Source of all values: a machine-learned model estimating the named method's output, not calculations or measurements. Some random noise has been added.

Here the binding energy (positive if they attract) (between neutral defects) for a vacancy of Ge next to O on Si's site in zinc-blende SiGe (F-43m, an ordered alloy) is given by estimated hybrid DFT (HSE06) as about 1.5 eV.
The estimated hybrid DFT (HSE06) value of the E_bind (positive = bound) for neutral pair from neutral constituents for interstitial Cu next to interstitial Cu in Si2N2O (Cmc21) is 0.87 eV.
As for interstitial O next to interstitial Pt in ZnTe (F-43m), the E_bind for neutral pair from neutral constituents (> 0 is attractive) with estimated hybrid DFT (HSE06) comes out at 2.0 eV.
Modelling a vacancy of Ga next to interstitial Cu in wurtzite GaN (P63mc) with estimated hybrid DFT (HSE06), one finds that the Eb (positive if bound) for neutral defects is 7.05 eV.
The estimated hybrid DFT (HSE06) functional places the pair binding energy for neutral defects (positive means attraction) for a nearest-neighbor Li(Si)–Cl(Si) pair in silicon-I at 3.51 eV.
Question: For the TaGe$_2$/Si(001) interface with germanium substituting for Si (remark: an idealized interface), what is the segregation energy (final minus initial energy as the dopant leaves the semiconductor interior for the best interface site) in estimated DFT (r2SCAN)? Answer: -0.2 eV.
The best-site segregation energy that estimated DFT (r2SCAN) assigns to tin occupying one Si site at the plane of contact between ZrVSi and Si(110) (remark: an idealized interface) is -0.4 eV.
In this work, the binding energy E_b (neutral pair from neutral constituents, > 0 is attractive) for a Co–Al defect pair (Co(Cd)–Al(i)) in zinc-blende CdTe (F-43m) at the estimated hybrid DFT (HSE06) level is about 1.5 eV.
With the estimated r²SCAN+rVV10 functional, the separation energy per unit area (after relaxation, impurity kept on the side that minimizes the energy) for Ca(001) on ScB$_2$(10-11) with an amount of manganese equivalent to 2.00 ML between them (remark: this method has passed no lab check, and failed one on pairs that react) works out to 2.50 J m-2.
When the VRh$_3$/SiGe(001) heterointerface hosting one nitrogen atom in place of a host Si atom (remark: an idealized interface) is treated with estimated DFT (r2SCAN), the energy of segregation (dopant at the optimal interface site minus dopant in the semiconductor) is -1.55 eV.
In the estimated DFT (r2SCAN) description of substitutional beryllium on the Si site at the interface of amorphous Al$_{0.6}$Ti$_{0.4}$O$_{1.7}$ on Si(001) (remark: an idealized interface; a learned potential made the glass), the dopant segregation energy is -0.1 eV.
In estimated DFT (r2SCAN), the segregation energy per atom (most stable interface position minus a position inside the semiconductor) associated with the CoAl/Si(001) heterointerface hosting substitutional carbon on the Si site (remark: an idealized interface) is -0.32 eV.
The estimated DFT (r2SCAN) prediction for the relaxed work of adhesion of NiAl(110) on WB(110) with a sheet density of 2.7e14 nitrogen atoms per cm² between them (remark: not checked against measurements) is 2.4 J m-2.
The binding energy of the complex (positive means attraction) for neutral defects for S(N)–Pd(B) in cubic BN (F4̄3m), according to estimated hybrid DFT (HSE06), is 1.42 eV.
The predicted work of separation for the Cd(0001)/B-terminated AlB$_2$(0001) boundary decorated with sulfur at an areal density of 3.7 nm^-2 (remark: this method has passed no lab check, and failed one on pairs that react), using estimated r²SCAN+rVV10, is 0.8 J m-2.
